Estimates, from a fitted model

# ML-estimated highest phonon frequency [cm^-1]; ML-estimated bulk modulus K [GPa]
CeTiO3 is 621 163
K3AsO8 is 878 33.6
Hf0.01Zr0.99SiO4 is 1005 231
FeAsH6CSO5 is 2817 33.9
SrY1.8B0.2NiO5 is 907 140
Cl2O5 is 1194 10.7
Sr3Si3As2S12 is 568 34.8
Mo5Rh6Se20 is 321 57
LaAl3B4O12 is 1367 180
Ca0.67Ba0.33H2O2 is 4071 32.2
RbLiTiO3 is 824 64
KFC2N2 is 2170 12.0
Cd3Cu6Ge5Te12Se2 is 251 48.4
SrY2C3O10 is 1525 91
NaSr2ClO6 is 904 72
LaKW0.25Mo1.75O8 (I4_1/a, #88) is 919 67
CsK10Ge2N5 is 625 26.3
Co0.01Pt0.99 is 191 291
Na2Fe(SO3)2 is 1064 49.0
Sr2TmNbO6 is 801 145
Na8Sr4Ti2PdO14 is 649 86
Si3P4 is 536 69
TaAg3SeO7 is 913 73
Na3ErLu2O8 is 732 90
Rb3SbO8 (I-42m, #121) is 824 31.2
NaDyAg2CO5 (Imma, #74) is 1351 78
Y0.9Eu0.1AlO3 is 760 204
NaGdP2O7 is 1175 73
GaSb0.04As0.96 is 270 72
PFe1.4Pt1.6 (I-4) is 368 198
La0.14Y0.86H3 is 1653 75
Na2Co(WO4)2 is 918 90